{"compound": "amorphous Fe48B33Co13Zr6", "method": "ML-DFT (r2SCAN)", "remark": "a learned potential made the glass", "ΔE_form [eV atom⁻¹]": -0.08}
{"compound": "amorphous Ge53Sb20Te27", "method": "ML-r2SCAN+rVV10", "remark": "a learned potential made the glass", "ΔE_form [eV atom⁻¹]": 0.12}
{"compound": "glassy B-Ba-Al-O (cation ratio B:Ba:Al = 82:13:5)", "method": "ML-r2SCAN+rVV10", "remark": "a learned potential made the glass", "ΔE_form [eV atom⁻¹]": -2.71}
{"compound": "glassy IGTO (Ga:Sn:In = 49:35:16)", "method": "ML-r2SCAN+rVV10", "remark": "a learned potential made the glass", "ΔE_form [eV atom⁻¹]": -1.87}
{"compound": "amorphous Co88B8Ga4", "method": "ML-DFT (r2SCAN)", "remark": "a learned potential made the glass", "ΔE_form [eV atom⁻¹]": 0.08}
{"compound": "amorphous Te69Ge15Nb12Pb4 oxide", "method": "ML-r2SCAN+rVV10", "remark": "a learned potential made the glass", "ΔE_form [eV atom⁻¹]": -1.44}
{"compound": "glassy Si23.5Zr10.4Ca4.6O40N21.5", "method": "ML-r2SCAN+rVV10", "remark": "a learned potential made the glass", "ΔE_form [eV atom⁻¹]": -2.49}
{"compound": "amorphous Hf72Ti24Bi4 oxide", "method": "ML-r2SCAN+rVV10", "remark": "a learned potential made the glass", "ΔE_form [eV atom⁻¹]": -3.56}
{"compound": "amorphous Nb50Mo31Ge19 oxide", "method": "ML-r2SCAN+rVV10", "remark": "a learned potential made the glass", "ΔE_form [eV atom⁻¹]": -2.46}
{"compound": "glassy Ti-Zr-B-Si (22 at.% Zr, 22 at.% B and 20 at.% Si, balance Ti)", "method": "ML-DFT (r2SCAN)", "remark": "a learned potential made the glass", "ΔE_form [eV atom⁻¹]": -0.47}
{"compound": "amorphous Si73B17Ca10 oxynitride with 39% N", "method": "ML-r2SCAN+rVV10", "remark": "a learned potential made the glass", "ΔE_form [eV atom⁻¹]": -2.14}
{"compound": "glassy Se-Ag-As (27 at.% Ag and 21 at.% As, balance Se)", "method": "ML-r2SCAN+rVV10", "remark": "a learned potential made the glass", "ΔE_form [eV atom⁻¹]": -0.03}